{"formula": "non-crystalline Hf22Nb22Se56", "xc": "ML-r2SCAN with HSE06's shift", "remark": "a learned potential made the glass; this method failed a lab check", "predicted optical band gap (Tauc) [eV]": 2.20}
{"formula": "HfSi in contact with AlGaN2 (000-1)", "xc": "ML-r2SCAN", "γ_int [J/m2]": 0.50}
{"formula": "I4/mmm TiH2(101) on P63/m Si3N4(10-10)", "xc": "ML-r2SCAN+rVV10", "remark": "this method failed a lab check", "work of separation W_sep [J/m2]": 2.20}
{"formula": "Na3Ca2Cl7", "sg": "Cmc21", "xc": "ML-r2SCAN0", "formation enthalpy [eV/atom]": -2.46}